Estimates for ideal, clean interfaces

crystal & theory & remark & ideal work of separation [J/m2] \\
\hline
cubic SrZrO$_{3}$(100) covered by SrHCl(001) & surrogate r2SCAN+rVV10 & - & 0.77 \\
tetragonal PbTiO$_{3}$(100) covered by Ni$_{3}$Ge(100) & surrogate r2SCAN+rVV10 & this method failed a lab check: work of separation & 2.48 \\
SrAg$_{5}$(0001) covered by BaAg$_{5}$(0001) & surrogate r2SCAN+rVV10 & - & 2.11 \\
Ca$_{4}$As$_{2}$O(001) covered by TiRu(100) & surrogate r2SCAN+rVV10 & this method failed a lab check: work of separation & 1.98 \\
KDyS$_{2}$(10-11) covered by hexagonal Co(10-10) & surrogate r2SCAN+rVV10 & this method failed a lab check: work of separation & 1.22 \\
Pm-3m SrTiO3(110) on Pnma SrIn2O4(001) & surrogate r2SCAN+rVV10 & - & 1.58 \\
NbP(101) covered by Ta$_{2}$Ni(211) & surrogate r2SCAN+rVV10 & - & 4.61 \\
P213 CoSi(110) on I41md NbAs(101) & surrogate r2SCAN+rVV10 & - & 2.99 \\